Task: estimate the ML-r²SCAN+rVV10 and r²SCAN result for Ba3SnS4 in R3m.
Answer: single-crystal elastic constant C13 28 GPa

Task: estimate the ML-DFT-r2SCAN result for orthorhombic YSc₅Ir₆ in No. 74.
Answer: single-crystal elastic constant C13 132 GPa

Q: What does ML-DFT-r2SCAN give for TiBi2Ca2 in C2/m?
A: The single-crystal elastic constant C13 is 25 GPa.

Q: What does ML-DFT-r2SCAN give for rhombohedral Ca₈Ti₉Nb₄Rh₃O₁₉ in No. 166?
A: The single-crystal elastic constant C13 is 99 GPa.

Q: What does ML-DFT-r2SCAN give for monoclinic Sm₂V₂In₂Ge₅Rh₅ in No. 12?
A: The single-crystal elastic constant C13 is 93 GPa.

Task: estimate the ML-DFT-r2SCAN result for Ba2Sr2La2Zr9Ti9 in Pmmn.
Answer: single-crystal elastic constant C13 25 GPa

Task: estimate the ML-r²SCAN+U result for orthorhombic BaCaCo₂S₄O₁₆ in No. 62.
Answer: single-crystal elastic constant C13 40 GPa

Task: estimate the ML-DFT-r2SCAN result for orthorhombic Nb₅ZrRh₆ in No. 71.
Answer: single-crystal elastic constant C13 176 GPa